Machine-learning estimates, not calculations

Pm-3m SrTiO3(100) on P42/mnm TiO2(101) / surrogate r²SCAN+rVV10 / ideal work of separation: 1.63 J m⁻²
P4/mmm NbIr(100) on P213 ZrOS(100) / surrogate r²SCAN+rVV10 (remark: this method failed a lab check: work of separation) / ideal work of separation: 2.75 J m⁻²
YSi(111)/Ti₃Al(101̄0) / surrogate r²SCAN+rVV10 / ideal work of separation: 2.96 J m⁻²
Zn(0001) deposited on Pt-terminated delafossite-structured PtCoO₂(0001) / surrogate r²SCAN+rVV10 (remark: this method has passed no lab check, and failed one on pairs that react) / ideal work of separation: 3.96 J m⁻²